Formula & Symmetry & Case & Theory & Remark & Result \\
\hline
Rb2Cr2O7 & P21/c & (010) surface, from the bulk band edges & ML-HSE & - & valence band maximum below the vacuum level 8.13 eV \\
AgZn$_4$Pd & #216 & - & ML-r²SCAN & - & plasma frequency 5.97 eV \\
C$_{10}$H$_{18}$MnN$_4$O$_{10}$ & #12 & - & ML-r2SCAN+U & - & formation enthalpy -0.71 eV per atom \\
C$_{16}$H$_{16}$S$_2$ & #14 & T = 300 K & ML-r2SCAN+rVV10 & - & isotopically pure lattice thermal conductivity 1.70 W m-1 K-1 \\
TlAg$_7$Ga$_8$O$_{16}$ & #12 & T = 300 K & ML-r²SCAN & - & isotopically pure lattice thermal conductivity 6.7 W m-1 K-1 \\
Zr6CuNiSe5 & Pm & - & ML-r²SCAN & - & predicted VBM–CBM gap 0.00 eV \\
nickel germanate & #227 & (1 0 0) slab, from the bulk band edges & ML-r²SCAN & - & valence band maximum below the vacuum level 7.46 eV \\
Ni3GaAs2 & P6/mmm & - & ML-r2SCAN, quasi-harmonic to first order & - & direction-averaged linear expansion coefficient α$_L$(300 K) computed with the r2SCAN functional 13.5 10⁻⁶/K \\
Ni (001)/Mo$_2$C (111) & - & - & ML-r2SCAN+rVV10 & this method failed a lab check & work of separation 4.08 J/m^2 \\
Si$_{21.6}$W$_{8.8}$O$_{69.6}$ glass & - & - & ML-r2SCAN+rVV10 & a learned potential made the glass & modulus of elasticity 49.4 GPa \\
CaCdTe$_2$ & #38 & - & ML-r2SCAN+rVV10 & - & shear modulus μ 14.6 GPa \\
Mn$_3$B & #63 & (0 0 1) slab & an ML model of the study of adsorption in HSE06+D4 (starting from r2SCAN's structures) & - & H* adsorption energy ΔE$_{ads}$ (hybrid DFT, HSE06+D4) -0.93 eV \\